# Predictions of a model fitted to DFT for possibly hypothetical materials (not simulated directly)

According to ML-r2SCAN meta-GGA, PtIr$_{4}$Ga$_{3}$ (space group #139) has a Poisson's ratio ν of 0.340.
According to ML-r2SCAN meta-GGA, Co$_{3}$Ni$_{9}$SnPt (space group #12) has a Poisson's ratio ν of 0.314.
At the ML-r2SCAN meta-GGA level, CaRhSn2 (space group P4/mmm) shows a Poisson's ratio ν of 0.303.
At the ML-r2SCAN meta-GGA level, Y$_{2}$AlIn$_{2}$ (space group #12) shows a Poisson's ratio ν of 0.267.
At the ML-r2SCAN meta-GGA level, Yb2BeGe2 (space group P4/mbm) shows a Poisson's ratio ν of 0.203.
At the ML-r2SCAN meta-GGA level, In$_{2}$Ce$_{3}$Cl$_{9}$ (space group #12) shows a Poisson's ratio ν of 0.317.
According to ML-r2SCAN meta-GGA, Ti6Ru7Zn16 (space group Fm-3m) has a Poisson's ratio ν of 0.345.
At the ML-r2SCAN meta-GGA level, ZrVP (space group Pnma) shows a Poisson's ratio ν of 0.237.
At the ML-r2SCAN+U level, NaMoO(PO$_{4}$) (space group #15) shows a Poisson's ratio ν of 0.285.
At the ML-r2SCAN meta-GGA level, TlCr3O5 (space group C2/m) shows a Poisson's ratio ν of 0.288.
At the ML-r2SCAN meta-GGA level, ZrPd2B6 (space group P6/mmm) shows a Poisson's ratio ν of 0.286.
According to ML-r2SCAN meta-GGA, Ti$_{4}$Se$_{3}$S$_{2}$ (space group #12) has a Poisson's ratio ν of 0.219.
According to ML-r2SCAN meta-GGA, MgCo$_{2}$In$_{3}$ (space group #123) has a Poisson's ratio ν of 0.291.
According to ML-r2SCAN meta-GGA, AlZn$_{2}$GeSbSe$_{3}$ (space group #1) has a Poisson's ratio ν of 0.274.
At the ML-r2SCAN meta-GGA level, Ba$_{7}$LaHfIr$_{5}$O$_{21}$ (space group #166) shows a Poisson's ratio ν of 0.345.
According to ML-r2SCAN+rVV10, BaCa$_{2}$In$_{6}$Se$_{12}$ (space group #166) has a Poisson's ratio ν of 0.338.